# Approximate values from a learned model for materials that may not exist (not simulated directly)

SrZn8Cu4Rh2 (P6/mmm, no. 191); ML-r2SCAN; reflectance at 650 nm 68 %
SrIrSb (C2/m, no. 12); ML-r2SCAN+rVV10; reflectance at 650 nm 46 %